Estimates for ideal, clean interfaces

{"compound": "tetragonal LaCuOS (001) grown on monoclinic As₂Te₃ (100)", "method": "estimated r2SCAN+rVV10", "ideal work of separation [J/m²]": 0.59}